Machine-learning estimates, not calculations

{"formula": "Pnnm Pd2B(110) on Fm-3m SnTe(110)", "xc": "estimated r2SCAN+rVV10", "remark": "this method failed a lab check: work of separation", "work of separation [J/m²]": 1.5}
{"formula": "CaZn2P2 (0001) with an InVO4 (010) overlayer", "xc": "estimated r2SCAN+rVV10", "work of separation [J/m²]": 0.8}
{"formula": "monoclinic Ga2O3 (100) with an AcOBr (001) overlayer", "xc": "estimated r2SCAN+rVV10", "work of separation [J/m²]": 0.4}
{"formula": "P4/nmm LaCuOS(102) on Fm-3m RbCl(110)", "xc": "estimated r2SCAN+rVV10", "work of separation [J/m²]": 0.5}